Estimated by a model fitted to DFT

The Sc<sub>Y</sub>-O<sub>i</sub> associate in C-type Y<sub>2</sub>O<sub>3</sub> was studied in ML-HSE06 (remark: shallow levels aren't counted), where its transition level above valence band (+2/+1) equals 0.73 eV. The Re<sub>Hf</sub>-Sn<sub>Si</sub> associate in HfSiO<sub>4</sub> (I4<sub>1</sub>/amd, #141) was studied in ML-estimated HSE06 (remark: shallow levels aren't counted), where its transition level above valence band (-1/-3) equals 5.83 eV. Within ML-predicted HSE06, the Nb<sub>Ga</sub>-V<sub>Ga</sub> associate in GaP (remark: shallow levels aren't counted) is found to have a transition level above valence band (-2/-3) of 2.12 eV. P on O's site next to Sc on Hf's site in HfO2 (Pca21) was studied in ML-predicted HSE06 (remark: shallow levels aren't counted), where its transition level above valence band (+4/+2) equals 2.25 eV. The Al<sub>Ga</sub>-Li<sub>In</sub> associate in InGaZnO<sub>4</sub> (P2/m, #10) (chemically ordered alloy) was studied in surrogate HSE06 (remark: shallow levels aren't counted), where its transition level above valence band (-1/-2) equals 1.08 eV. Within ML-HSE06, the F<sub>O</sub>-Li<sub>Sn</sub> associate in rutile SnO<sub>2</sub> (P4<sub>2</sub>/mnm, #136) (remark: shallow levels aren't counted) is found to have a transition level above valence band (0/-1) of 1.02 eV. Within ML-estimated HSE06, the Ag<sub>Zr</sub>-Ca<sub>Hf</sub> associate in ordered Hf<sub>0.5</sub>Zr<sub>0.5</sub>O<sub>2</sub> (Pc, #7) (chemically ordered alloy) (remark: shallow levels aren't counted) is found to have a transition level above valence band (-1/-2) of 1.49 eV. Within ML-HSE06, the Fe<sub>Si</sub>-V<sub>Si</sub> associate in low quartz (SiO<sub>2</sub>) (remark: shallow levels aren't counted) is found to have a transition level above valence band (-4/-5) of 6.21 eV. The Y<sub>In</sub>-Cr<sub>i</sub> associate in InP was studied in surrogate HSE06 (remark: shallow levels aren't counted), where its transition level above valence band (+1/0) equals 1.11 eV. The B<sub>Al</sub>-K<sub>i</sub> associate in alpha-Al<sub>2</sub>O<sub>3</sub> was studied in surrogate HSE06 (remark: shallow levels aren't counted), where its transition level above valence band (-1/-3) equals 8.01 eV. Interstitial Cl next to interstitial H in cubic Sc2O3 (Ia-3) was studied in ML-HSE06 (remark: shallow levels aren't counted), where its transition level above valence band (+1/0) equals 3.33 eV. The Cr<sub>i</sub>-S<sub>i</sub> associate in 2H-MoS<sub>2</sub> was studied in ML-HSE06 (remark: shallow levels aren't counted), where its transition level above valence band (+2/0) equals 0.56 eV. Mo on Al's site next to Y on Al's site in wurtzite AlN (P63mc) was studied in ML-estimated HSE06 (remark: shallow levels aren't counted), where its transition level above valence band (+3/+2) equals 0.97 eV. The B<sub>Ga</sub>-Ca<sub>Ga</sub> associate in β-Ga<sub>2</sub>O<sub>3</sub> was studied in ML-predicted HSE06 (remark: shallow levels aren't counted), where its transition level above valence band (+1/0) equals 0.66 eV. Within ML-estimated HSE06, B on Zr's site next to Ta on Zr's site in monoclinic ZrO2 (P21/c) (remark: shallow levels aren't counted) is found to have a transition level above valence band (+1/0) of 0.82 eV. F on C's site next to Sn on C's site in C (Fd-3m) was studied in surrogate HSE06 (remark: shallow levels aren't counted), where its transition level above valence band (0/-1) equals 2.96 eV.